Within ML-r2SCAN, tetragonal Ba4MgC4N8F2 (I-4) is found to have an electron effective mass of 1.48 m_0.
tetragonal Ce2CaSr3O6 (P42/mmc) was studied in ML-HSE06, where its predicted E_g equals 0.00 eV.